Rough figures, taken from calculations and perturbed at random

Formula	Space group	System	Theory	Remark	Result
monoclinic ZrO2	-	N on the O sublattice and Ta occupying one Zr site on neighbouring sites	approximate HSE06	N_O–Ta_Zr(+8) may not be converged; N_O–Ta_Zr(+6) may not be converged	E(+8/+6) − E_VBM 0.1 eV
α-Al2O3	-	C atom occupying an O site next to Si replacing an Al atom	approximate HSE06	the host may rearrange around C_O–Si_Al(+7); C_O–Si_Al(+7) may not be converged; C_O–Si_Al(+5) has rearranged away from the named sites; C_O–Si_Al(+5) may not be converged; the host may rearrange around C_O–Si_Al(+5)	+7/+5 charge-state transition energy above the VBM 0.57 eV
4H-SiC	-	nearest-neighbor pair of a N interstitial and Si at a C site	approximate HSE06	Si_C–N_i can rearrange into a lower defect	+1/-1 level, VBM-referenced 2.47 eV
zinc-blende GaP	F-43m	N_P-N_P pair	approximate HSE06	-	(0/-1) level measured from the valence band maximum 2.21 eV